Task: estimate the ML-r2SCAN result for a neutral vacant oxygen site in Gd3SiB9MoO23 in P-1, #2.
Answer: vacancy-induced change in total magnetic moment 1.589 μB

Task: estimate the ML-r2SCAN result for a neutral vacant oxygen site in Sc5Al3B8O24 in R-3, #148.
Answer: vacancy-induced change in total magnetic moment 0.001 μB

Q: What does ML-r2SCAN give for a neutral vacant nitrogen site in TiCa4N4 in Cmcm, #63?
A: The vacancy-induced change in total magnetic moment is 0.946 μB.

Q: What does ML-r²SCAN+U give for a neutral vacant oxygen site in CoSr2TeO6 in C2/m, #12?
A: The vacancy-induced change in total magnetic moment is 0.006 μB.

Q: What does ML-r2SCAN give for a neutral O vacancy in SmLuO3 in Pnma (remark: 4f moments left out)?
A: The vacancy-induced change in total magnetic moment is -0.002 μB.

Q: What does ML-r2SCAN give for a neutral vacant aluminum site in AlIrPd2 in Fm-3m, #225?
A: The vacancy-induced change in total magnetic moment is 0.005 μB.

Q: What does ML-r2SCAN give for a neutral vacant nitrogen site in NiTi2N in Cmcm, #63?
A: The vacancy-induced change in total magnetic moment is 0.002 μB.

Q: What does ML-r2SCAN give for a neutral vacant zinc site in GaZn4Fe3 in P4/mmm, #123?
A: The vacancy-induced change in total magnetic moment is 0.392 μB.

Task: estimate the ML-r²SCAN+rVV10 result for a neutral vacant arsenic site in Cs7GeAs7S15 in P1, #1.
Answer: vacancy-induced change in total magnetic moment 1.004 μB

Q: What does ML-r2SCAN give for a neutral vacant nitrogen site in CdSiN2 in Pna2_1, #33?
A: The vacancy-induced change in total magnetic moment is 0.637 μB.

Task: estimate the ML-r2SCAN result for a neutral As vacancy in PtSi2As4 in R-3m.
Answer: vacancy-induced change in total magnetic moment 0.005 μB

Task: estimate the ML-r2SCAN result for a neutral vacant sulfur site in Ga2ZnSe2S2 in R-3, #148.
Answer: vacancy-induced change in total magnetic moment -0.003 μB